Estimated by a model fitted to DFT

When P63/mmc Ti(0001) on R-3m NaHoS2(10-11) is calculated with ML-r2SCAN+rVV10 (remark: this method failed a lab check: work of separation), the work of separation W$_{sep}$ is 1.8 J m-2. When Re(0001) on CaMoO4(001) (scheelite structure) is calculated with ML-r2SCAN+rVV10 (remark: this method failed a lab check: a work of adhesion's change between two substrates), the work of separation W$_{sep}$ is 1.1 J m-2. We ran ML-r2SCAN+rVV10 on the cubic Tl2PtCl6 (100)/monoclinic HgCdO2 (11-1) interface and found that its work of separation W$_{sep}$ is 0.4 J m-2. We ran ML-r2SCAN+rVV10 on Ba$_3$In$_2$O$_6$(001) [I4/mmm] on top of GeO$_2$(110) [P4$_2$/mnm] and found that its work of separation W$_{sep}$ is 0.7 J m-2. When P-1 HfZrO4(001) [baddeleyite (001)] on Pna21 CdP2(100) is calculated with ML-r2SCAN+rVV10, the work of separation W$_{sep}$ is 0.9 J m-2. When R-3m Bi(01-12) on P63/mmc Hf(10-10) is calculated with ML-r2SCAN+rVV10, the work of separation W$_{sep}$ is 2.5 J m-2. When Ni(111) deposited on diamond-structured C(110) is calculated with ML-r2SCAN+rVV10 (remark: this method failed its lab check), the work of separation W$_{sep}$ is 4.6 J m-2. We ran ML-r2SCAN+rVV10 on CaZnF$_4$(001) [I4$_1$/a] on top of YTaO$_4$(001) [P2/c] and found that its work of separation W$_{sep}$ is 2.1 J m-2. We ran ML-r2SCAN+rVV10 on SrTiO$_3$(110) [Pm-3m] on top of ZnF$_2$(100) [P4$_2$/mnm] and found that its work of separation W$_{sep}$ is 2 J m-2. When I4/mmm Pa(110) on Cmc21 Mg2PN3(100) is calculated with ML-r2SCAN+rVV10 (remark: this method failed a lab check: work of separation), the work of separation W$_{sep}$ is 2.7 J m-2. We ran ML-r2SCAN+rVV10 on WC(11-20) [P-6m2] on top of NiSb(10-10) [P6$_3$/mmc] and found that its work of separation W$_{sep}$ is 2.8 J m-2. When MgGeN$_2$(010) [Pna2$_1$] on top of AgAuF$_4$(100) [I4/mcm] is calculated with ML-r2SCAN+rVV10, the work of separation W$_{sep}$ is 1.8 J m-2.